Crystal; Symmetry; Theory; Result
La5 Si3; P6₃/mcm, #193; ML-r2SCAN meta-GGA; absorption of a small sphere in water (400 to 700 nm) 15.6 μm²/μm³
Al1 Bi2 Cs2 Na1; Ibam, #72; ML-r2SCAN+rVV10 shifted to the HSE06 gap; estimated onset above band gap 0.203 eV
Ag28 S9 Te11 Zr3; P-1, #2; ML-r2SCAN meta-GGA; rms Fermi velocity 2.30 ×10⁵ m/s
TeCaMgAsP; Cmc21; ML-r2SCAN+rVV10 and r2SCAN; largest thickness coupling k2 1.36 %